Approximate values: calculated results with some random noise added.

For a system consisting of largely disordered NbTl on a-HfSiO4, with 7 interfacial O atoms per nm² (remark: a learned potential made the glass), the approximate r2SCAN meta-GGA ideal work of separation with unrelaxed surfaces is about 1.02 J/m^2.
In the approximate r2SCAN meta-GGA description of a Σ19(116) grain boundary in W with S for its roomy atom, the segregation energy normalized by the number of defects is about -3.0 eV.
In this work, the VBO (Ge − InSe) for a Ge(111)/InSe(0001) [P63/mmc] heterostructure at the approximate r2SCAN+rVV10 with HSE06 band edges level is 0.70 eV.
Result for Sr substituting for La neighboring a La monovacancy (Sr_{La}–V_{La}) in rhombohedral lanthanum aluminate (R-3c, #167) (remark: Sr_La–v_La(0) has rearranged away from the named sites; the host may rearrange around Sr_La–v_La(0)), approximate HSE06 hybrid DFT level, metastable acceptor level (0/-1) below Ec: about 4.03 eV.
The entry for the AlxGa1−xN (x = 0.125)/In0.0625Al0.8125Ga0.125N heterojunction (substrate: GaN(0001)) records the approximate HSE06 + SOC CBO (In0.0625Al0.8125Ga0.125N − Al0.125Ga0.875N) as 0.53 eV.
With exchange and correlation described by approximate r2SCAN meta-GGA, the metastable transition level (+4/+3) above Ev for N substituting for O neighboring W substituting for In (N_{O}–W_{In}) in cubic indium oxide is -0.3 eV.
When a BiFeO3(11-20)/hexagonal Si3N4(10-10) heterostructure is treated with approximate r2SCAN+rVV10 with HSE06 band edges, the CBO (BiFeO3 − Si3N4) is -3.2 eV.
Next is the InxAl1−xN (x = 0.25)/InxGa1−xN (x = 0.375) heterojunction (substrate: ZnO(0001)) (remark: this method failed a lab check: barrier for holes), where approximate HSE06 + SOC puts the VBO (In0.25Al0.75N − In0.375Ga0.625N) at -0.79 eV.
The entry for a ZrS2(0001)/PtS(110) heterostructure records the approximate r2SCAN+rVV10 with HSE06 band edges VBO (ZrS2 − PtS) as about -1.0 eV.
Q: What is the approximate PBE0 Eb (Zr_{Ga}⁺¹ + V_{Ga}⁺¹ → (Zr_{Ga}-V_{Ga})⁺², > 0 is attractive) for Zr on Ga's site next to a vacancy of Ga in β-Ga2O3 (C2/m) (remark: Zr_Ga–v_Ga(+2) can rearrange into a lower defect; the host may rearrange around Zr_Ga–v_Ga(+2); Zr_Ga–v_Ga can rearrange into a lower defect; v_Ga(+1) can rearrange into a lower defect; the host may rearrange around v_Ga(+1); v_Ga can rearrange into a lower defect)? A: -0.24 eV.
If you need the lowest energy found relative to the nearest-neighbour configuration for defects 4.56 Å apart in charge state 0 for Al substituting for Zn neighboring Na substituting for Zn (Al_{Zn}–Na_{Zn}) in wurtzite zinc oxide, approximate r2SCAN meta-GGA gives 0.23 eV.
Within approximate r2SCAN meta-GGA, the Eb (As_{C}⁺¹ + H_{i}⁺¹ → (As_{C}-H_{i})⁺², > 0 is attractive) for a substitutional As impurity neighboring H at an interstitial site (As_{C}–H_{i}) in cubic C (carbon) (Fd-3m, #227) (remark: As_C–H_i(+2) is lower with its parts further apart) comes to about -0.98 eV.
We consider a substitutional Al impurity neighboring a substitutional P impurity (Al_{Ge}–P_{Ge}) in germanium-I, for which the approximate HSE06 hybrid DFT Eb (neutral defects, > 0 is attractive) is 1.78 eV.
The Eb (neutral defects, > 0 is attractive) that approximate HSE06 hybrid DFT assigns to C substituting for Ga neighboring Li substituting for Ga (C_{Ga}–Li_{Ga}) in wurtzite gallium nitride is about 4.30 eV.
Within the approximate HSE06 hybrid DFT approximation, the acceptor level (0/-1) above Ev for B on Mg's site next to Na on Mg's site in MgO (Fm-3m) takes the value about 6.4 eV.
The Eb (n-type limit, EF = Ec, > 0 is attractive) that approximate HSE06 hybrid DFT assigns to Ga on Al's site next to a vacancy of Al in α-Al2O3 (R-3c) (remark: Ga_Al–v_Al can rearrange into a lower defect; some electrons of Ga_Al(-2) may be the host's own; v_Al can rearrange into a lower defect) is about -1.08 eV.
